Learned estimates of DFT results for materials that may not exist (not simulated directly)

With ML-r²SCAN with HSE06's shift, we obtain for 41.8Ta2O5-22.1Bi2O3-36.1PbO glass (mol%) (remark: a learned potential made the glass; this method failed a lab check) an estimated Tauc-plot optical bandgap of 3.94 eV.
With ML-r²SCAN, we obtain for C3 Hf9 N2 Ru5 Sc6 [Pmm2, orthorhombic] an ωp of 2.53 eV.
Calculations on Ag8 Br28 Sc4 Zn3 Zr1 [P1, triclinic] with ML-HSE yield an estimated band gap of 2.31 eV.
With ML-r²SCAN with HSE06 band edges, we obtain for a C atom occupying a P lattice site (CP) in La1 P6 Si2 [Cmc21, orthorhombic] (under the most favorable growth conditions for the defect) (remark: further charges may be stable) a ΔHf (EF = E_VBM + Eg/2) of 1.68 eV.